Estimates, from a fitted model

Columns: ML-estimated refractive index; ML-estimated average atomic volume [Å³]
HgKH4Cl3O2 1.64 16.8
Ba0.31Sr0.095Ca0.31Mg0.285F2 1.45 14.3
Zr0.005Ge0.88Sb0.1Te0.9N0.1 4.45 28
CuH4Pb2N4Cl2 2.14 14.4
Na2CdC2O6 1.63 11.7
NaTa3H4C3O4 [P-1] 2.46 10.4
Rb3DyP2O8 1.62 16.0
Rb2Ba2(SO4)3 1.58 15.8
SeMn2O6 1.98 12.2
Co(OF3)2S2 1.47 14.9
YbSr2SbO6 1.89 13.7
Al1.83Mg0.17Sb3 3.78 28
AgBCl4 1.70 24
FeLiSe2 3.24 22
Sn0.54Ti0.46O2 2.26 11.2
K6MnNiIrSe7 2.27 29
Hg2GeBi2Se4S3 3.55 26
Ca3CuSi2O8 1.74 12.6
Al2MnMg3Ge3O13 1.78 10.4
FINa6O8S2 1.50 15.3
CuK3Br5 1.76 32
AgRb2PCl6 1.86 28
K3Na0.92Li0.08S2O8 1.50 14.5
NBr 1.95 28